glassy scandium zirconium aluminum oxide (Zr/(Sc+Zr+Al) = 0.27, Al/(Sc+Zr+Al) = 0.06) was studied in ML-r2SCAN+rVV10 (remark: a learned potential made the glass), where its E_form equals -3.72 eV atom⁻¹. monoclinic gallium oxide (100) on a trigonal hafnium diselenide (0001) substrate was studied in ML-r2SCAN+rVV10 with HSE06 band edges, where its valence band step from HfSe2 to Ga2O3 equals -2.03 eV. Within ML-HSE06 on a learned potential's paths, Te hopping between interstitial positions in Ba2TeSe4 in No. 11 (ion charge: 1, path: the easiest) is found to have a migration barrier of 0.41 eV. Within ML-r2SCAN+rVV10, niobium(110)/molybdite-structured molybdenum trioxide (100) (remark: this method failed a lab check) is found to have an interfacial work of separation of 3.78 J m⁻².